{"compound": "lithium iron nitride (111) surface", "space_group": "Ia-3, No. 206", "system": "from the bulk band edges", "method": "ML-r²SCAN", "ionization energy [eV]": 3.12}
{"compound": "SrCaCoBr7", "space_group": "Cm", "system": "(010) surface, from the bulk band edges", "method": "ML-HSE", "ionization energy [eV]": 7.79}
{"compound": "antiperovskite Na3OCl (210) surface", "system": "from the bulk band edges", "method": "ML-HSE", "ionization energy [eV]": 4.96}
{"compound": "IrPSe (110) surface", "space_group": "P213, No. 198", "system": "from the bulk band edges", "method": "ML-HSE", "ionization energy [eV]": 5.93}